Machine-learning estimates, not calculations

Q: What does ML-r2SCAN+rVV10 give for Ni3Sn4(100) (C2/m)/Pd4Se(001) (P-421c)?
A: The work of separation is 3.49 J/m².

Task: estimate the ML-r2SCAN+rVV10 result for CuAu(110) (P4/mmm)/Ru5Si3(010) (Pbam).
Answer: work of separation 3.15 J/m²

Task: estimate the ML-r2SCAN+rVV10 result for Im-3m Ta(110) on Pmmn Cu3Al(100).
Answer: work of separation 4.06 J/m²

Q: What does ML-r2SCAN+rVV10 give for Ni2B(101) (I4/mcm)/TiB2(10-12) (P6/mmm)?
A: The work of separation is 4.5 J/m².

Q: What does ML-r2SCAN+rVV10 give for ZrIr3(111) (Pm-3m)/Ti2InN(0001) (P63/mmc)?
A: The work of separation is 5.66 J/m².

Task: estimate the ML-r2SCAN+rVV10 result for BP(100) (F-43m)/PbTe(100) (Fm-3m).
Answer: work of separation 1.55 J/m²

Task: estimate the ML-r2SCAN+rVV10 result for Fm-3m Pt(111) on Fm-3m Al(100).
Answer: work of separation 4.94 J/m²

Q: What does ML-r2SCAN+rVV10 give for Mo5Ge3(101) (I4/mcm)/Pt3Si(110) (C2/m)?
A: The work of separation is 3.52 J/m².

Task: estimate the ML-r2SCAN+rVV10 result for K(110) on SnO2(101) (rutile structure) (remark: this method failed a lab check: a work of adhesion's change between two substrates).
Answer: work of separation 1.76 J/m²

Q: What does ML-r2SCAN+rVV10 give for Sn(101) (I41/amd)/CrB(010) (Cmcm)?
A: The work of separation is 3.1 J/m².

Task: estimate the ML-r2SCAN+rVV10 result for FeB(210) (Pnma)/La2O2S(01-11) (P-3m1) (remark: this method failed a lab check: work of separation).
Answer: work of separation 1.01 J/m²

Task: estimate the ML-r2SCAN+rVV10 result for Pt(111) (Fm-3m)/Li2AgSb(110) (F-43m) (remark: this method failed a lab check: work of separation).
Answer: work of separation 2.73 J/m²

Task: estimate the ML-r2SCAN+rVV10 result for Cu(111) (Fm-3m)/ScPt(110) (Pm-3m).
Answer: work of separation 2.86 J/m²

Task: estimate the ML-r2SCAN+rVV10 result for ZrB12(111) (Fm-3m)/YRh2(111) (Fd-3m).
Answer: work of separation 5.56 J/m²

Task: estimate the ML-r2SCAN+rVV10 result for Cr2AlC(10-10) (P63/mmc)/KZnF3(110) (Pm-3m) (remark: this method failed a lab check: work of separation).
Answer: work of separation 0.49 J/m²

Task: estimate the ML-r2SCAN+rVV10 result for W(100) (Im-3m)/Ti2GaN(0001) (P63/mmc).
Answer: work of separation 5.14 J/m²

Q: What does ML-r2SCAN+rVV10 give for NiAl(110) on Ti-ended Ti5Si3(10−11) (Mn5Si3 structure) (remark: this method has passed no lab check, and failed one on pairs that react)?
A: The work of separation is 3.18 J/m².

Q: What does ML-r2SCAN+rVV10 give for KZnF3(100) (Pm-3m)/LiCl(100) (Fm-3m)?
A: The work of separation is 0.52 J/m².

Q: What does ML-r2SCAN+rVV10 give for Pm-3m CoGa(110) on P63/mmc InGaO3(11-20) (remark: this method failed a lab check: work of separation)?
A: The work of separation is 1.57 J/m².

Q: What does ML-r2SCAN+rVV10 give for I41md NbP(101) on P63/mmc Ru(10-11)?
A: The work of separation is 4.88 J/m².

Q: What does ML-r2SCAN+rVV10 give for HfO2(111) (Fm-3m)/CaSO4(001) (Cmcm)?
A: The work of separation is 0.78 J/m².

Task: estimate the ML-r2SCAN+rVV10 result for P42/mnm MoO2(001) on Pm-3m HfIr3(100).
Answer: work of separation 2.99 J/m²

Q: What does ML-r2SCAN+rVV10 give for W2C(111) (Pbcn)/YZn(100) (Pm-3m)?
A: The work of separation is 3.81 J/m².

Task: estimate the ML-r2SCAN+rVV10 result for LaMg(110) (Pm-3m)/ZnAl2O4(100) (Fd-3m) (remark: this method failed a lab check: work of separation).
Answer: work of separation 2.97 J/m²

Task: estimate the ML-r2SCAN+rVV10 result for MgMoO4(110) (C2/m)/BaI2(001) (Pnma).
Answer: work of separation 0.3 J/m²

Task: estimate the ML-r2SCAN+rVV10 result for AlInAs2(001) (P-4m2) [zincblende (100)]/GaAs(100) (F-43m).
Answer: work of separation 1.82 J/m²

Task: estimate the ML-r2SCAN+rVV10 result for Al(100) (Fm-3m)/WS2(0001) (P63/mmc) (remark: this method failed a lab check: work of separation).
Answer: work of separation 0.39 J/m²

Q: What does ML-r2SCAN+rVV10 give for RuAl(110) on CaZrO3(001) (orthorhombic perovskite structure) (remark: this method failed a lab check: a work of adhesion's change between two substrates)?
A: The work of separation is 1.49 J/m².

Q: What does ML-r2SCAN+rVV10 give for V(100) (Im-3m)/MoO2(100) (P42/mnm)?
A: The work of separation is 3.62 J/m².

Q: What does ML-r2SCAN+rVV10 give for Pd(111) (Fm-3m)/LaPb3(111) (Pm-3m)?
A: The work of separation is 2.98 J/m².

Task: estimate the ML-r2SCAN+rVV10 result for ScB2(10-11) (P6/mmm)/TiSb2(110) (I4/mcm).
Answer: work of separation 1.95 J/m²

Task: estimate the ML-r2SCAN+rVV10 result for Ni(110) (Fm-3m)/C(100) (Fd-3m) (remark: this method failed a lab check: work of separation).
Answer: work of separation 4.21 J/m²